Task: estimate the ML-DFT (r2SCAN) result for a-Ca34Co46P20 (remark: a learned potential made the glass).
Answer: formation energy per atom -0.3 eV/atom

Task: estimate the ML-HSE06 + spin-orbit coupling result for InP/InAs0.3125P0.6875 on GaAs(110) (remark: this method failed a lab check).
Answer: conduction band offset Ec(InAs0.3125P0.6875) − Ec(InP) -0.1 eV